NaSrCaF5 [C2/c, #15] by ML-r2SCAN → hole eff. mass 10.2 m_0